Surrogate-model predictions

Task: estimate the ML-estimated r²SCAN+rVV10 result for a hexagonal MoTe2(0001)/rhombohedral KYS2(0001) stack.
Answer: work of separation 0.2 J/m²

Q: What does ML-estimated r²SCAN+rVV10 give for a cubic MnS(100)/rhombohedral Sb2Te2Se(0001) stack?
A: The work of separation is 0.39 J/m².

Task: estimate the ML-estimated r²SCAN+rVV10 result for P-3m1 NiTe2(0001) on I4/mmm Pa(101).
Answer: work of separation 2.37 J/m²

Q: What does ML-estimated r²SCAN+rVV10 give for an orthorhombic Ag3Sn(001)/cubic GaSb(100) stack (remark: this method failed a lab check: work of separation)?
A: The work of separation is 0.94 J/m².